These calculated values have been blurred a little, so none is exact

| Crystal | Symmetry | Case | Method | Remark | Result |
|---|---|---|---|---|---|
| SiGe, ordered as zinc blende (the real alloy is random) | - | vacancy of Ge next to interstitial F | approximate HSE06 | v_Ge–F_i can rearrange into a lower defect; v_Ge(-1) can rearrange into a lower defect; F_i can rearrange into a lower defect | energy released by the reaction v_Ge(-1) + F_i(-1) → v_Ge–F_i(-2) 2.62 eV |
| polar orthorhombic HfO2 | Pca21 | one C atom in place of a host O atom and substitutional Ta on the Hf site side by side | approximate HSE06 | - | binding energy of the pair in charge state -1 1.25 eV |
| wurtzite AlN | P63mc | Ga-on-Al substitution directly beside substitutional Hf on the Al site | approximate HSE06 | - | binding energy for E_F pinned at the conduction band's bottom 0.36 eV |
| anatase TiO2 | - | Hf interstitial carrying total charge +4 | approximate HSE06 | - | diffusion barrier (in all three dimensions) 2.19 eV |